Formula, Functional, Unrelaxed work of separation [J/m²]
Rh(100)–1L-ZrNCl interface, ML-r2SCAN+rVV10, 0.54